YGa2 on InAlP2(110) by ML-r²SCAN => interface energy 0.11 J m-2
IrSn2 on In2AsP(110) by ML-r²SCAN => interface energy 0.81 J m-2
ZrMo2 on diamond(100) by ML-r²SCAN => interface energy 3.41 J m-2
RhSn2 on InP(100) by ML-r²SCAN => interface energy 0.84 J m-2
Ta on AlGaN2(10-10) by ML-r²SCAN => interface energy 0.42 J m-2
Nb2Se on BeTe(001) by ML-r²SCAN => interface energy 0.31 J m-2
TiRh3 on α-Ga2O3(0001) by ML-r²SCAN => interface energy 0.44 J m-2
LaPt5 on InGaAs2(001) by ML-r²SCAN => interface energy 0.36 J m-2